Estimates for ideal, clean interfaces

crystal, functional, W_sep [J/m^2]
tetragonal MoO2(100)/monoclinic TaSb2(10-1) junction, estimated r2SCAN+rVV10, 0.6